Rough figures, taken from calculations and perturbed at random.

For the CBO (C − Sr4As2O) of a Fd-3m C(100)/I4/mmm Sr4As2O(001) stack, approximate r2SCAN+rVV10 with HSE06 band edges yields about 2.74 eV.
For Sc replacing Al, Ga or In at the interface of In0.5Al0.5P grown on (001) In0.5Ga0.5P (0.78×10¹⁴ per cm²), approximate r2SCAN meta-GGA gives the segregation energy from bulk In0.5Ga0.5P as 0.02 eV.
Next is the Sn_Si-Ga_Si complex in alpha-quartz silica (P3221, #154), where approximate r2SCAN meta-GGA puts the acceptor ionization energy (-/0) at about 0.64 eV.
For the VBO (AlN − GaN) of the AlN-on-GaN(0001) heterointerface, approximate HSE06 hybrid DFT yields -0.47 eV.
The table lists the approximate HSE06 hybrid DFT complex binding energy for n-type limit, EF = Ec (energy cost of separating the pair) for the Te_Si-Sb_Si complex in Si (silicon) as 0.58 eV.
Note that the approximate r2SCAN+rVV10 with HSE06 band edges VBO (BaO2H2 − YF3) for a P21/c BaO2H2(001)/Pnma YF3(101) stack is 4.3 eV.
Note on P63/mmc CrSb(10-10)/P-4m2 Si3Ge(210) [diamond structure (310)] (remark: this method failed a lab check: a barrier's change between two metals on one substrate): electron barrier height with approximate r2SCAN+rVV10 with HSE06 band edges is about 0.7 eV.
Approximate r2SCAN+rVV10 with HSE06 band edges hole barrier height for I41/amd YSi2(001)/P-3m1 BaMg2As2(10-11) (remark: this method failed a lab check: a barrier's change between two metals on one substrate): 0.62 eV.
Note that the approximate PBE0 complex binding energy for Hf_Ga^• + Li_Ga′ -> (Hf_Ga–Li_Ga)^× (energy cost of separating the pair) for the Li_Ga-Hf_Ga complex in monoclinic gallium oxide is 0.36 eV.
Using approximate HSE06 hybrid DFT, we find that the complex binding energy for neutral pair from neutral constituents (energy cost of separating the pair) for the Ti_Ga-F_O complex in beta-gallium oxide is about 0.3 eV.
The approximate r2SCAN meta-GGA result for the metastable acceptor ionization energy (-/0) of Y on Zr's site next to Y on Zr's site in monoclinic ZrO2 (P21/c) is about 0.83 eV.
With approximate r2SCAN+rVV10 with HSE06 band edges, the CBO (MoSi2N4 − In2Se3-oct) for monolayer MoSi2N4 stacked on monolayer In2Se3-oct is about 1.32 eV.
Approximate r2SCAN with HSE06 band edges puts the electron barrier height for LaSe on a 6H-SiC(0001) substrate (remark: this method failed its lab check) at 1.65 eV.
Q: What is the approximate r2SCAN meta-GGA complex binding energy for B_C′ + v_C^× -> (B_C–v_C)′ (energy cost of separating the pair) for the v_C-B_C complex in 3C-silicon carbide? A: 0.79 eV.
[approximate r2SCAN+rVV10 with HSE06 band edges] The CBO (PtTeSe − WTeS) for monolayer PtTeSe stacked on monolayer WTeS is about -0.59 eV.
The table lists the approximate r2SCAN+rVV10 with HSE06 band edges CBO (CaNb2O6 − ZrO2) for a Pbcn CaNb2O6(010)/P42/nmc ZrO2(001) stack as -0.31 eV.
Property: segregation energy from bulk AlN; system: the Sb-on-N substitutional defect at the interface of AlN on (0001)-oriented GaN (0.71×10¹⁴ per cm²); approximate r2SCAN meta-GGA value: -1.9 eV.
This section concerns the Zr_Al-S_N complex in AlN (aluminum nitride), whose donor level (0/+) above Ev in approximate HSE06 hybrid DFT is about 4.69 eV.
